# A fitted model's guesses

[ML-r2SCAN] Mo5Ru3 (space group I4/mcm): αV/3 at 300 K = 6.6 10⁻⁶/K
[ML-LDA] (061)-oriented HoPdSi surface (space group Cmcm, orthorhombic): work function φ = 4.01 eV
[ML-r2SCAN+rVV10 with HSE06 band edges] film of Cmcm ZrGe2(010) on P63mc ZnO(11-20) (remark: this method failed a lab check): ΦBn = -0.13 eV
[ML-r2SCAN] a-(TiO2)0.731(SiO2)0.254(P2O5)0.015 (remark: a learned potential made the glass): low-frequency dielectric constant = 16.4
[ML-r2SCAN] Na3Os2Sb5 (space group C2): room-temperature resistivity = 145 μΩ·cm
[ML-r2SCAN with HSE06 band edges] film of ScAl3 on Ga2AsP(001) (remark: this method failed a lab check): ΦBn = 0.81 eV
[ML-r2SCAN] Li2Sn(PO4)2 (space group Pcca): conduction-band effective mass = 0.68 m_e
[ML-r2SCAN] ordered MgSe0.2S0.8 (space group I-4m2, tetragonal): ε(0) = 6.40
[ML-r2SCAN+rVV10] Ba2Zr6BF17 (space group I4/m, tetragonal), V_F[0], F-rich: formation energy E_f = 6.24 eV
[ML-r2SCAN+rVV10] I-42d ZnSnAs2(100) on P42/mnm SnO2(110) (remark: this method failed a lab check): work of separation (WoS) = 1.12 J/m^2
[ML-r2SCAN] CrIrGe (space group Pnma, orthorhombic), V_Cr[0], Cr-rich: formation energy E_f = 1.31 eV
[ML-HSE06] K3LaTi2Nb2O12 (space group Pn-3, cubic): ε∞ = 5.19